At the ML model of a learned potential level, amorphous Si<sub>9</sub>As<sub>7</sub>Te<sub>69</sub>S<sub>15</sub> (at.%) shows a density of 4.9 g/cm³.
According to an ML model of a learned potential, amorphous Si<sub>0.7</sub>Y<sub>0.24</sub>Al<sub>0.06</sub>O<sub>1.28</sub>N<sub>0.38</sub> has a density of 3.2 g/cm³.
At the ML model of a learned potential level, amorphous Ge<sub>4</sub>Sb<sub>16</sub>Te<sub>80</sub> (at.%) shows a density of 6.0 g/cm³.
At the ML model of a learned potential level, amorphous Sb<sub>29</sub>Te<sub>8</sub>Se<sub>63</sub> (at.%) shows a density of 5.2 g/cm³.
According to an ML model of a learned potential, amorphous Ge<sub>47</sub>As<sub>8</sub>Se<sub>45</sub> (at.%) has a density of 4.7 g/cm³.
According to an ML model of a learned potential, amorphous As<sub>26</sub>Sb<sub>10</sub>Te<sub>38</sub>Se<sub>26</sub> (at.%) has a density of 5.2 g/cm³.
At the ML model of a learned potential level, amorphous Ge<sub>7</sub>As<sub>51</sub>Te<sub>42</sub> (at.%) shows a density of 5.2 g/cm³.
At the ML model of a learned potential level, amorphous (La<sub>2</sub>O<sub>3</sub>)<sub>0.25</sub>(MgO)<sub>0.4</sub>(SiO<sub>2</sub>)<sub>0.35</sub> shows a density of 4.5 g/cm³.